Machine-learning estimates, not calculations

crystal, theory, remark, work of separation [J/m²]
cubic HfC(100) on cubic HoTl(100), ML-r2SCAN+rVV10, -, 2.4
tetragonal Ta₃B₂(110) on cubic MgPd(110), ML-r2SCAN+rVV10, -, 3.7
Fd-3m LaRu2(110) on P63mc CdSe(11-20), ML-r2SCAN+rVV10, this method failed a lab check: work of separation, 1.8
Sr(111) on Re-ended ReB2(0001) (rhenium diboride structure), ML-r2SCAN+rVV10, "this method has passed no lab check, and failed one on pairs that react", 2
cubic Sr₃SnO(100) on tetragonal TaO₂(100), ML-r2SCAN+rVV10, -, 1.6
tetragonal PdHg(101) on hexagonal YSi₂(11-20), ML-r2SCAN+rVV10, -, 2
hexagonal YB₂(10-11) on tetragonal Bi₂O₂Se(103), ML-r2SCAN+rVV10, this method failed a lab check: work of separation, 2.2
tetragonal In(001) on cubic FeNi₃(100), ML-r2SCAN+rVV10, -, 2.7
hexagonal LiO(0001) on trigonal MgI₂(0001), ML-r2SCAN+rVV10, -, 0.3
cubic Pt(100) on cubic Ti₂C(100), ML-r2SCAN+rVV10, -, 5
Fm-3m ScSe(100) on P21/c La2Si2O7(011), ML-r2SCAN+rVV10, this method failed a lab check: work of separation, 0.8
rhombohedral CaPdF₆(01-12) on trigonal GaPO₄(10-10), ML-r2SCAN+rVV10, -, 0.7